formula	functional	remark	result
non-crystalline SiYOxNy (Si:Y = 94:6, O:N = 94:6)	ML-hybrid DFT (HSE06)	a learned potential made the glass	predicted bandgap with tail states 5.3 eV
amorphous Sr62Si30Ta8 oxide	ML-DFT (r2SCAN)	a learned potential made the glass	predicted bandgap with tail states 3.9 eV
amorphous As78La22 oxynitride with 5% N	ML-hybrid DFT (HSE06)	a learned potential made the glass	predicted bandgap with tail states 4.3 eV
non-crystalline Ta0.43Al0.27Mg0.16Ge0.14O1.92	ML-DFT (r2SCAN)	a learned potential made the glass	predicted bandgap with tail states 3.8 eV
non-crystalline Si0.74Sc0.15Al0.11O1.87	ML-hybrid DFT (HSE06)	a learned potential made the glass	predicted bandgap with tail states 5.8 eV
amorphous Si38Y35La27 oxide	ML-hybrid DFT (HSE06)	a learned potential made the glass	predicted bandgap with tail states 5.6 eV
non-crystalline As0.11Se0.78S0.11	ML-hybrid DFT (HSE06)	a learned potential made the glass	predicted band gap excluding tail states 2.2 eV
non-crystalline Sc0.34Si0.34Al0.2Y0.12O1.67	ML-DFT (r2SCAN)	a learned potential made the glass	predicted bandgap with tail states 4.3 eV
non-crystalline Ga0.05Sb0.17Te0.68Se0.1	ML-hybrid DFT (HSE06)	a learned potential made the glass	predicted band gap excluding tail states 1.2 eV
non-crystalline Ga0.46Mg0.07Te0.25Se0.22	ML-hybrid DFT (HSE06)	a learned potential made the glass	predicted band gap excluding tail states 2.1 eV
non-crystalline Sb0.21Te0.31S0.48	ML-r²SCAN+D3	a learned potential made the glass	predicted band gap excluding tail states 1.0 eV
non-crystalline Ge0.12Si0.03Te0.58Se0.27	ML-r²SCAN+D3	a learned potential made the glass	predicted band gap excluding tail states 1.1 eV
non-crystalline Ga0.08Ge0.27As0.45S0.2	ML-r²SCAN+D3	a learned potential made the glass	predicted band gap excluding tail states 1.4 eV
Si-La-Y-O glass (cation ratio Si:La:Y = 84:12:4)	ML-DFT (r2SCAN)	a learned potential made the glass	predicted bandgap with tail states 4.6 eV
amorphous Si62La38 oxide	ML-DFT (r2SCAN)	a learned potential made the glass	predicted bandgap with tail states 4.6 eV
non-crystalline Al0.35Ga0.1Se0.55	ML-hybrid DFT (HSE06)	a learned potential made the glass	predicted band gap excluding tail states 3.0 eV
amorphous As81Sr19 oxynitride with 31% N	ML-DFT (r2SCAN)	a learned potential made the glass	predicted bandgap with tail states 2.5 eV
non-crystalline TaSiOxNy (Ta:Si = 66:34, O:N = 67:33)	ML-DFT (r2SCAN)	a learned potential made the glass	predicted bandgap with tail states 2.5 eV
amorphous Sb42Te58	ML-hybrid DFT (HSE06)	a learned potential made the glass	predicted band gap excluding tail states 1.2 eV
non-crystalline Ga0.08Ge0.21Si0.15As0.21S0.35	ML-hybrid DFT (HSE06)	a learned potential made the glass	predicted band gap excluding tail states 2.0 eV
non-crystalline Si0.83Ta0.15Sc0.02O2.065	ML-DFT (r2SCAN)	a learned potential made the glass	predicted bandgap with tail states 4.3 eV
non-crystalline SiAlSrOxNy (Si:Al:Sr = 59:29:12, O:N = 66:34)	ML-hybrid DFT (HSE06)	a learned potential made the glass	predicted bandgap with tail states 4.4 eV
amorphous S75La25 oxide	ML-DFT (r2SCAN)	a learned potential made the glass	predicted bandgap with tail states 4.1 eV
amorphous As35Ge14Se33Te18	ML-r²SCAN+D3	a learned potential made the glass	predicted band gap excluding tail states 1.4 eV